CuCrTiO4 (P-1), (1-10) slab by ML-r2SCAN → ionization potential 4.92 eV
RuO2 (110)/1L-MoSe2 contact by ML-r2SCAN+rVV10 with HSE06 band edges (remark: this method failed a lab check) → electron barrier 1.40 eV
BP (110) (F-43m) with a ThOTe (001) (P4/nmm) overlayer by ML-r2SCAN+rVV10 with HSE06 band edges → valence offset (film less substrate) 0.25 eV
Cs2SiGe2Se7 (Pmc21) by ML-r2SCAN → electronic permittivity by r2SCAN 4.86
Hf3Mn3Zn15Rh17 (C2/m) by ML-r2SCAN → predicted band gap 0.00 eV
Cmcm ScGe(001) on R-3m RbLuS2(0001), fit 2 by ML-r2SCAN+rVV10 (remark: this method failed a lab check) → work of separation 0.26 J/m²
CsCdPO4 (P21) by ML-r2SCAN → predicted band gap 3.80 eV
amorphous As50Mg50 oxynitride with 5% N by ML-r2SCAN (remark: a learned potential made the glass) → predicted gap with tail states 3.23 eV